At the ML-r2SCAN+rVV10 level, 2L-ThTe<sub>2</sub>Br<sub>2</sub> (SG 12) (remark: this method failed a lab check) shows an energy per unit area required to separate the layers of 0.229 J/m^2.
At the ML-r2SCAN level, AlGa<sub>2</sub>Fe<sub>3</sub>Ge<sub>3</sub> in P-4 shows a free-carrier plasma frequency of 1.81 eV.
At the ML-r2SCAN level, the (101) facet of Fe<sub>2</sub>SiNi<sub>4</sub>P in I4/mmm shows a DFT-r2SCAN NH<sub>3</sub> adsorption energy of -1.04 eV.
According to ML-r2SCAN+rVV10, C<sub>12</sub>H<sub>14</sub>IrN<sub>4</sub>O<sub>6</sub> in P-1 has an effective mass of electrons of 14.6 m_e.
At the ML-r2SCAN level, a single copper impurity atom in molybdenum (Mo) in I-43m shows a heat of solution ΔH<sub>sol</sub> from the pure element of 1.00 eV.
According to ML-r2SCAN with HSE06's shift, non-crystalline (HfO<sub>2</sub>)<sub>0.519</sub>(Ta<sub>2</sub>O<sub>5</sub>)<sub>0.252</sub>(Al<sub>2</sub>O<sub>3</sub>)<sub>0.23</sub> (remark: a learned potential made the glass; this method failed a lab check) has a predicted Tauc gap energy E<sub>T</sub> of 4.95 eV.
According to ML-HSE06, AcCr(PO<sub>4</sub>)<sub>2</sub> in P-3 has a predicted energy gap of 5.36 eV.
At the ML-r2SCAN+rVV10 with HSE06 band edges level, monolayer PtTe2 on V(100) (remark: this method failed a lab check) shows an n-type barrier height of 1.32 eV.
According to ML-r2SCAN with HSE06's shift, non-crystalline Si<sub>0.74</sub>Mg<sub>0.26</sub>O<sub>1.099</sub>N<sub>0.427</sub> (remark: a learned potential made the glass; this method failed a lab check) has a predicted Tauc gap energy E<sub>T</sub> of 5.49 eV.
At the ML model of a dielectric-dependent hybrid + spin-orbit coupling level, a Pb<sub>0.5</sub>Sr<sub>0.5</sub>ZrO<sub>3</sub>/La<sub>0.5</sub>Bi<sub>0.5</sub>Al<sub>0.5</sub>Ga<sub>0.5</sub>O<sub>3</sub> heterostructure, (001) orientation, at the in-plane lattice constant of PrScO<sub>3</sub> (remark: this method failed a lab check) shows a barrier height for holes going from Sr<sub>0.5</sub>Pb<sub>0.5</sub>ZrO<sub>3</sub> to La<sub>0.5</sub>Bi<sub>0.5</sub>Al<sub>0.5</sub>Ga<sub>0.5</sub>O<sub>3</sub> of 0.57 eV.
According to ML-r2SCAN+rVV10 with HSE06 band edges, Fm-3m HgF2(100) on P3221 SiO2(10-10) has a barrier height for holes going from HgF<sub>2</sub> to SiO<sub>2</sub> of 0.44 eV.
At the ML-r2SCAN+rVV10 level, BaInAgSn<sub>3</sub>Te<sub>7</sub> in P-1 shows an E<sub>f</sub> of -0.50 eV/atom.
According to ML-r2SCAN+rVV10, Mn<sub>16</sub>H<sub>26</sub>Cl<sub>2</sub>N<sub>2</sub>O<sub>16</sub> in P-1 has an effective mass of electrons of 0.59 m_e.
At the ML-r2SCAN+rVV10 level, amorphous N58La27Si15 oxide (remark: a learned potential made the glass) shows a ρ of 4.23 g/cc.
According to an ML model of the study of a defect (r2SCAN, against HSE06's band edges, with one trapped carrier's self-interaction removed), a hydrogen interstitial in Pb<sub>3</sub>TiO<sub>5</sub> in P2<sub>1</sub> (remark: further charges may be stable) has an E<sub>f</sub>(defect) at E<sub>F</sub> = (E<sub>V</sub> + E<sub>C</sub>)/2 for the most favorable chemical potentials of 0.56 eV.
At the ML-r2SCAN+rVV10 level, the GeTe(100) [Fm-3m]/MgAl<sub>2</sub>Se<sub>4</sub>(0001) [R-3m] interface (remark: this method failed a lab check) shows a work per unit area to separate the interface into two free surfaces of 0.27 J/m^2.